Estimated by a model fitted to DFT

Calculations on the P6_3/mmc Lu(10-10)/P4/nmm LaOCl(001) interface with estimated r²SCAN+rVV10 (remark: this method failed a lab check: work of separation) yield a work of separation W_sep of 0.69 J m-2.
With estimated r²SCAN+rVV10, we obtain for the R-3 MgPdF6(01-12)/P-3m1 MgO2H2(0001) interface a work of separation W_sep of 0.64 J m-2.
Calculations on the Pmn2_1 Ag3PS4(010)/P6/mmm Li3N(11-20) interface with estimated r²SCAN+rVV10 yield a work of separation W_sep of 1.42 J m-2.
Calculations on the Pm-3m PrHg(110)/Fm-3m Ni(111) interface with estimated r²SCAN+rVV10 yield a work of separation W_sep of 3.08 J m-2.
Calculations on the R-3m B6O(0001)/Fdd2 PtF4(010) interface with estimated r²SCAN+rVV10 yield a work of separation W_sep of 4.23 J m-2.
With estimated r²SCAN+rVV10, we obtain for the Pmn2_1 Ag3AsS4(010)/Fmmm Rb2P3(111) interface a work of separation W_sep of 0.59 J m-2.
With estimated r²SCAN+rVV10, we obtain for the Pa-3 PdSb2(110)/Pnma Rb2ZnCl4(010) interface (remark: this method failed a lab check: work of separation) a work of separation W_sep of 0.38 J m-2.
With estimated r²SCAN+rVV10, we obtain for Pnma BiF3(100) on R-3m Bi2Te2Se(0001) a work of separation W_sep of 0.31 J m-2.
Calculations on the Pm-3n Nb3Te(111)/Pm-3n Nb3Au(111) interface with estimated r²SCAN+rVV10 yield a work of separation W_sep of 4.63 J m-2.
With estimated r²SCAN+rVV10, we obtain for the I4/mmm In(110)/Fm-3m RbCl(100) interface (remark: this method failed a lab check: work of separation) a work of separation W_sep of 0.25 J m-2.
Calculations on the P4/mbm Mo3B2(110)/P6_3/mmc Ru(10-11) interface with estimated r²SCAN+rVV10 yield a work of separation W_sep of 6.12 J m-2.
Calculations on P212121 GeF2(100) on P42/mbc SeO2(100) with estimated r²SCAN+rVV10 yield a work of separation W_sep of 0.31 J m-2.
Calculations on the P6_3/mmc Tm(0001)/Pnma Nb2C(100) interface with estimated r²SCAN+rVV10 yield a work of separation W_sep of 3.52 J m-2.
Calculations on the Ibam Ti6Ge5(011)/R-3m RbYS2(10-14) interface with estimated r²SCAN+rVV10 (remark: this method failed a lab check: work of separation) yield a work of separation W_sep of 1.06 J m-2.
With estimated r²SCAN+rVV10, we obtain for the Fm-3m Ag(100)/P4/nmm LaOCl(001) interface (remark: this method failed a lab check: work of separation) a work of separation W_sep of 0.46 J m-2.
Calculations on the Fd-3m YNi2(100)/I4/mmm HfH2(101) interface with estimated r²SCAN+rVV10 yield a work of separation W_sep of 2.63 J m-2.